Estimates for ideal, clean interfaces

* Na2O(110) (Fm-3m)/InS(010) (Pnnm) interface: estimated r2SCAN+rVV10 work of separation 1.06 J/m²
* Sr3V2O8(0001) (R-3m)/MgAl2O4(111) (Fd-3m) interface: estimated r2SCAN+rVV10 work of separation 2.63 J/m²
* NbIr3(100) (Pm-3m)/Dy(10-10) (P63/mmc) interface: estimated r2SCAN+rVV10 work of separation 4.69 J/m²
* Sn(100) (I41/amd)/Co(110) (Fm-3m) interface: estimated r2SCAN+rVV10 work of separation 2.98 J/m²
* Hf2S(0001) (P63/mmc)/InF3(0001) (R-3c) interface: estimated r2SCAN+rVV10 (remark: this method failed a lab check: work of separation) work of separation 3.97 J/m²
* Ba2ZnSb2(010) (Ibam)/CuBS2(101) (I-42d) interface: estimated r2SCAN+rVV10 work of separation 1.07 J/m²
* BaAg5(11-21) (P6/mmm)/Pb(100) (Fm-3m) interface: estimated r2SCAN+rVV10 work of separation 1.25 J/m²
* SiC2N4(110) (Pn-3m)/BeTe(110) (F-43m) interface: estimated r2SCAN+rVV10 work of separation 0.5 J/m²
* CuAu(001) (P4/mmm)/ZnSnP2(100) (I-42d) interface: estimated r2SCAN+rVV10 (remark: this method failed a lab check: work of separation) work of separation 2.12 J/m²
* BeS(100) (F-43m)/TeO2(100) (P41212) interface: estimated r2SCAN+rVV10 work of separation 1.2 J/m²
* VIr3(100) (Pm-3m)/V2B3(010) (Cmcm) interface: estimated r2SCAN+rVV10 work of separation 5.61 J/m²
* RuB2(001) (Pmmn)/Sn(101) (I41/amd) interface: estimated r2SCAN+rVV10 work of separation 2.84 J/m²